ML-DFT (r2SCAN) predicts that ScNb3 (P63/mmc) has an interband ε2 (2 eV) of 22.5.

ML-DFT (r2SCAN) predicts that Pt5AlCu (P4/mmm) has an interband ε2 (2 eV) of 19.4.

ML-DFT (r2SCAN) gives Hf2W3Os (R-3m) an interband ε2 (2 eV) of 33.1.

ML-r2SCAN+rVV10 gives Ba2VAs3 (Cmcm) an interband ε2 (2 eV) of 9.6.